Sn2InHf2 in #55 by ML-r²SCAN → least unscreened plasma energy over polarisations 2.80 eV
Tl3ZrPuAs2P2 in #119 by ML-r²SCAN → least unscreened plasma energy over polarisations 0.87 eV